Machine-learning estimates, not calculations

1. SrSn(010) (Cmcm)/LiGa(111) (Fd-3m) junction: ML-estimated r²SCAN+rVV10 interfacial work of separation 0.82 J m-2
2. Li3PO4(110)–Y(0001) interface: ML-estimated r²SCAN+rVV10 (remark: this method failed a lab check: a work of adhesion's change between two substrates) interfacial work of separation 0.79 J m-2
3. Nb3B2(100) (P4/mbm)/BaAg2(011) (Imma) junction: ML-estimated r²SCAN+rVV10 interfacial work of separation 2 J m-2
4. BaSb2O6(10-12) (P-31m)/ZnGeP2(100) (I-42d) junction: ML-estimated r²SCAN+rVV10 interfacial work of separation 1.87 J m-2
5. Cmcm YSi(010) on Fd-3m LaNi2(111): ML-estimated r²SCAN+rVV10 interfacial work of separation 1.99 J m-2
6. Fm-3m YH2(111) on P63mc CdSe(10-10): ML-estimated r²SCAN+rVV10 (remark: this method failed a lab check: work of separation) interfacial work of separation 0.94 J m-2
7. Fdd2 PdF4(010) on Fd-3m Ge(100): ML-estimated r²SCAN+rVV10 interfacial work of separation 3.89 J m-2
8. LaOBr(001) (P4/nmm)/InSe(0001) (R3m) junction: ML-estimated r²SCAN+rVV10 interfacial work of separation 0.17 J m-2
9. Zn(0001) (P63/mmc)/ZnF2(100) (P42/mnm) junction: ML-estimated r²SCAN+rVV10 (remark: this method failed a lab check: work of separation) interfacial work of separation 0.44 J m-2
10. Na2O(110)–Ta(110) interface: ML-estimated r²SCAN+rVV10 (remark: this method failed a lab check: a work of adhesion's change between two substrates) interfacial work of separation 1.91 J m-2
11. V2C(110) (Pbcn)/VNi3(001) (I4/mmm) junction: ML-estimated r²SCAN+rVV10 interfacial work of separation 4.98 J m-2
12. Mo3B2(100) (P4/mbm)/ZnAl2Te4(100) (I-4) junction: ML-estimated r²SCAN+rVV10 (remark: this method failed a lab check: work of separation) interfacial work of separation 1.87 J m-2
13. Mg2NF(001) (I41/amd)/BaS(100) (Fm-3m) junction: ML-estimated r²SCAN+rVV10 interfacial work of separation 0.59 J m-2
14. V6Si5(010) (Ibam)/NiAs(10-10) (P63/mmc) junction: ML-estimated r²SCAN+rVV10 interfacial work of separation 2.74 J m-2
15. ZrSiS(001) (P4/nmm)/Cu2CdGeSe4(001) (I-42m) junction: ML-estimated r²SCAN+rVV10 (remark: this method failed a lab check: work of separation) interfacial work of separation 0.36 J m-2
16. K2SnCl6(110) (Fm-3m)/Ca3SnO(110) (Pm-3m) junction: ML-estimated r²SCAN+rVV10 interfacial work of separation 1.38 J m-2
17. V6C5(0001) (P3112)/Sm2O2S(0001) (P-3m1) junction: ML-estimated r²SCAN+rVV10 (remark: this method failed a lab check: work of separation) interfacial work of separation 2.29 J m-2
18. PdGa(110) (P213)/KAlF4(001) (P4/mbm) junction: ML-estimated r²SCAN+rVV10 (remark: this method failed a lab check: work of separation) interfacial work of separation 0.22 J m-2
19. Li2O(111) (Fm-3m)/Bi2TeO5(100) (Aem2) junction: ML-estimated r²SCAN+rVV10 interfacial work of separation 0.45 J m-2
20. Nb2C(01−12)–Ru(0001) interface: ML-estimated r²SCAN+rVV10 (remark: this method has passed no lab check, and failed one on pairs that react) interfacial work of separation 4.32 J m-2
21. Fd-3m Ti2C(111) on Pm-3m HoTl(111): ML-estimated r²SCAN+rVV10 interfacial work of separation 3.04 J m-2
22. Ac(111) (Fm-3m)/NaBr(110) (Fm-3m) junction: ML-estimated r²SCAN+rVV10 (remark: this method failed a lab check: work of separation) interfacial work of separation 0.49 J m-2
23. Nb2C(201) (Pnma)/PdHg(101) (P4/mmm) junction: ML-estimated r²SCAN+rVV10 interfacial work of separation 3.03 J m-2
24. Bi(0001) (R-3m)/Nb3S4(10-10) (P63/m) junction: ML-estimated r²SCAN+rVV10 interfacial work of separation 0.96 J m-2
25. Ni3Se2(10-11) (R32)/TaRu(110) (P4/mmm) junction: ML-estimated r²SCAN+rVV10 interfacial work of separation 2.94 J m-2
26. NbRu(110) (P4/mmm)/PbSe(100) (Fm-3m) junction: ML-estimated r²SCAN+rVV10 (remark: this method failed a lab check: work of separation) interfacial work of separation 2.23 J m-2
27. W(111) (Im-3m)/Co2FeAl(110) (Fm-3m) junction: ML-estimated r²SCAN+rVV10 interfacial work of separation 4.42 J m-2
28. Au(111) (Fm-3m)/SiO2(001) (I-42d) junction: ML-estimated r²SCAN+rVV10 (remark: this method failed a lab check: work of separation) interfacial work of separation 0.97 J m-2
29. YB12(100) (Fm-3m)/Cs2PbCl6(100) (Fm-3m) junction: ML-estimated r²SCAN+rVV10 (remark: this method failed a lab check: work of separation) interfacial work of separation 0.43 J m-2
30. Hf(0001) on NiGe(210) (MnP structure): ML-estimated r²SCAN+rVV10 (remark: this method has passed no lab check, and failed one on pairs that react) interfacial work of separation 3.41 J m-2
31. Fm-3m Mg2Sn(110) on I4/mmm Ba2HfS4(001): ML-estimated r²SCAN+rVV10 interfacial work of separation 0.63 J m-2
32. CaMoO4(101) (I41/a)/SrZnF4(101) (I41/a) junction: ML-estimated r²SCAN+rVV10 interfacial work of separation 1.43 J m-2